Neural-network predictions for real and hypothetical materials (not calculations):

When RbCsWO4 (space group P4122) is calculated with ML-r²SCAN, the electronic permittivity by r2SCAN is 2.56.
When monoclinic CaCuZnF₆ (space group C2, monoclinic) is calculated with ML-HSE, the electronic permittivity is 2.18.
We ran ML-HSE06, on the structure from r2SCAN on Ti4SiGeO12 (space group P21/c) and found that its electronic permittivity is 5.20.
We ran ML-HSE06, on the structure from r2SCAN+rVV10 on orthorhombic ZrTeSe₂O₈ (space group Ibca, orthorhombic) and found that its electronic permittivity in HSE06 is 3.92.
When orthorhombic La₁₆Cu₈SbIr₇O₄₈ (space group Cmcm, orthorhombic) is calculated with ML-PBEsol+U, the electronic permittivity is 8.9.
We ran ML-r²SCAN on trigonal MgNb₂O₆ (space group P-31m, trigonal) and found that its electronic permittivity by r2SCAN is 4.72.
We ran ML-r²SCAN on Na3BO3 (space group R-3c) and found that its electronic permittivity by r2SCAN is 2.37.
We ran ML-r2SCAN+U+rVV10 and HSE06 on trigonal MnHf₂S₆ (space group P-3m1, trigonal) and found that its electronic permittivity is 9.3.
We ran ML-HSE06, on the structure from r2SCAN+rVV10 on cubic Mn(SeO₃)₂ (space group Pa-3, cubic) and found that its electronic permittivity in HSE06 is 3.41.
We ran ML-HSE on orthorhombic Sr₂ZnMoN₄ (space group Pmn2₁, orthorhombic) and found that its electronic permittivity is 5.20.
When monoclinic CaAuY₂O₄ (space group P2/m, monoclinic) is calculated with ML-r²SCAN, the electronic permittivity by r2SCAN is 5.25.
We ran ML-r²SCAN on monoclinic GaGeCO₆ (space group P2₁/c, monoclinic) and found that its electronic permittivity is 3.21.
We ran ML-HSE on monoclinic Cd₂PmNbO₆ (space group P2₁/c, monoclinic) and found that its electronic permittivity is 4.65.
We ran ML-HSE on tetragonal NiScON (space group P4/mmm, tetragonal) and found that its electronic permittivity is 6.75.
When CsLiLa2Se4 (space group Cmcm) is calculated with ML-r2SCAN and r2SCAN+rVV10, the electronic permittivity is 5.22.
When monoclinic CdAl₄O₇ (space group C2/c, monoclinic) is calculated with ML-r²SCAN, the electronic permittivity is 2.89.